Machine-learning estimates for possibly hypothetical materials (not simulated directly):

When Ni2Rh5Cr (No. 139) is calculated with ML-r2SCAN, the C13 is 176 GPa.
We ran ML-r2SCAN on GaCu3S4 (No. 121) and found that its C13 is 76 GPa.
When Sc3MnV24Ru8 (P4/mnc) is calculated with ML-r2SCAN, the C13 is 119 GPa.
We ran ML-r2SCAN on ScF3 (P4/mbm) and found that its C13 is 58 GPa.
We ran ML-r2SCAN on SrCoZnGa2 (P4/mmm) and found that its C13 is 18 GPa.
When GaPdZr4 (No. 124) is calculated with ML-r2SCAN, the C13 is 93 GPa.
When Au2AgTaY6Ca2 (No. 123) is calculated with ML-r2SCAN, the C13 is 37 GPa.
We ran ML-r2SCAN on SrTiPt (P4/nmm) and found that its C13 is 40 GPa.
When PtNiS4 (No. 12) is calculated with ML-r2SCAN+rVV10, the C13 is 29 GPa.
We ran ML-r2SCAN on In2P6W9Se12O33 (P-1) and found that its C13 is 25 GPa.
When In2ZnHf3 (No. 123) is calculated with ML-r2SCAN, the C13 is 84 GPa.
We ran ML-r2SCAN on Sr3GdB24 (Cmmm) and found that its C13 is 29 GPa.
We ran ML-r2SCAN+rVV10 on Sr2Se (C2/m) and found that its C13 is 15 GPa.
When Mn2Si5 (Fdd2) is calculated with ML-r2SCAN, the C13 is 80 GPa.
We ran ML-r2SCAN on InTi2C (No. 166) and found that its C13 is 64 GPa.
We ran ML-r2SCAN on Al2CuZr (No. 12) and found that its C13 is 67 GPa.